Machine-learning estimates, not calculations

beta-Si3N4 [P63/m], Sn on Si's site next to interstitial Na
functional: ML-HSE06
binding energy (positive if they attract) (Sn_Si(-2) + Na_i(-1) → Sn_Si–Na_i(-3)): 0.3 eV

corundum (aluminum(III) oxide), aluminum divacancy (V_Al–V_Al)
functional: ML-predicted HSE06
binding energy (positive if they attract) (Fermi level at mid-gap): -2.18 eV

rhombohedral lanthanum aluminium oxide, pair made of a substitutional Y impurity at the La site and a substitutional Ca impurity at the La site (Y_La–Ca_La)
functional: ML-predicted HSE06
binding energy (positive if they attract) (Ca_La(0) + Y_La(0) → Ca_La–Y_La(0)): 0.06 eV

Cu2O [Pn-3m], N on O's site next to Zr on Cu's site
functional: ML-estimated HSE06
binding energy (positive if they attract) (N_O(0) + Zr_Cu(+1) → N_O–Zr_Cu(+1)): 0.46 eV

cubic zinc telluride, pair made of interstitial Co and a substitutional Fe impurity at the Zn site (Coᵢ–Fe_Zn)
functional: ML-estimated HSE06
binding energy (positive if they attract) (Fermi level at mid-gap): 0.21 eV

cubic gallium monoarsenide, pair made of a substitutional Li impurity at the Ga site and an As antisite on the Ga site (Li_Ga–As_Ga)
functional: surrogate HSE06
binding energy (positive if they attract) (between neutral defects): 2.24 eV

low quartz (silicon(IV) oxide), pair made of a substitutional Li impurity at the Si site and a substitutional B impurity at the Si site (Li_Si–B_Si)
functional: ML-estimated HSE06
binding energy (positive if they attract) (B_Si(-1) + Li_Si(-3) → B_Si–Li_Si(-4)): -2.13 eV

monoclinic HfO2 [P21/c], Lu on Hf's site next to interstitial O
functional: ML-HSE06
binding energy (positive if they attract) (Lu_Hf(0) + O_i(+2) → Lu_Hf–O_i(+2)): 0.68 eV

2H-WS2 [P63/mmc], Ge on W's site next to La on W's site
functional: ML-HSE06
binding energy (positive if they attract) (Ge_W(-2) + La_W(-1) → Ge_W–La_W(-3)): -0.58 eV

cassiterite (tin(IV) oxide), pair made of interstitial vanadium and a substitutional Zr impurity at the Sn site
functional: surrogate HSE06
binding energy (positive if they attract) (between neutral defects): 0.29 eV

wurtzite gallium mononitride, pair made of interstitial Ni and a substitutional C impurity at the N site (Niᵢ–C_N)
functional: surrogate HSE06
binding energy (positive if they attract) (Fermi level at the valence band's top): 0.69 eV

diamond cubic elemental silicon [Fd3̄m, #227], pair made of a substitutional Pt dopant and a substitutional Ge dopant (Pt_Si–Ge_Si)
functional: ML-HSE06
binding energy (positive if they attract) (Ge_Si(0) + Pt_Si(+1) → Ge_Si–Pt_Si(+1)): 0.06 eV

cubic diamond (carbon), pair made of interstitial vanadium and interstitial Co
functional: ML-estimated HSE06
binding energy (positive if they attract) (Fermi level at the valence band's top): -1.33 eV

zinc-blende Si₀.₅Ge₀.₅, pair made of interstitial O and a substitutional F impurity at the Ge site (Oᵢ–F_Ge), compositionally ordered alloy
functional: ML-estimated HSE06
binding energy (positive if they attract) (Fermi level at the conduction band's bottom): 1.45 eV

zinc-blende aluminium arsenide [F4̄3m, #216], pair made of a substitutional Ca impurity at the Al site and a substitutional C impurity at the As site (Ca_Al–C_As)
functional: estimated HSE06
binding energy (positive if they attract) (C_As(-1) + Ca_Al(0) → C_As–Ca_Al(-1)): 0.42 eV

InGaZnO4 [P2/m], Ge on Zn's site next to Lu on Zn's site, an ordered alloy
functional: ML-predicted HSE06
binding energy (positive if they attract) (between neutral defects): -0.47 eV

zinc-blende GaP [F-43m], F on P's site next to Si on P's site
functional: estimated HSE06
binding energy (positive if they attract) (Fermi level at mid-gap): 0.67 eV

rutile GeO2 [P42/mnm], Si on O's site next to interstitial K
functional: ML-predicted HSE06
binding energy (positive if they attract) (Si_O(+2) + K_i(+1) → Si_O–K_i(+3)): -0.16 eV

wurtzite aluminium nitride, pair made of a substitutional Sn impurity at the Al site and a substitutional Ca impurity at the Al site (Sn_Al–Ca_Al)
functional: ML-estimated HSE06
binding energy (positive if they attract) (Ca_Al(-1) + Sn_Al(-1) → Ca_Al–Sn_Al(-2)): -0.23 eV

zinc-blende boron nitride, pair made of a substitutional Sn impurity at the B site and a substitutional Si impurity at the N site (Sn_B–Si_N)
functional: ML-estimated HSE06
binding energy (positive if they attract) (Si_N(-1) + Sn_B(+1) → Si_N–Sn_B(0)): 1.39 eV

bromellite (beryllium monoxide), pair made of an O vacancy and a substitutional Ge impurity at the Be site (V_O–Ge_Be)
functional: surrogate HSE06
binding energy (positive if they attract) (Ge_Be(+2) + v_O(+2) → Ge_Be–v_O(+4)): -2.71 eV

4H-carborundum, pair made of a substitutional S impurity at the C site and a substitutional S impurity at the C site (S_C–S_C)
functional: ML-HSE06
binding energy (positive if they attract) (Fermi level at the valence band's top): -1.84 eV

zinc-blende GaSb [F-43m], Ta on Ga's site next to interstitial Cu
functional: ML-predicted HSE06
binding energy (positive if they attract) (Fermi level at the conduction band's bottom): 0.19 eV

hexagonal lanthanum sesquioxide, pair made of interstitial Cr and interstitial Cr (Crᵢ–Crᵢ)
functional: ML-predicted HSE06
binding energy (positive if they attract) (Cr_i(+2) + Cr_i(+3) → Cr_i–Cr_i(+5)): -0.4 eV